intermetallic Mg₅Rh₄Zn [P4/mmm, #123]; ML-r2SCAN; root mean square (RMS) electron velocity on the Fermi surface 7.1 ×10⁵ m/s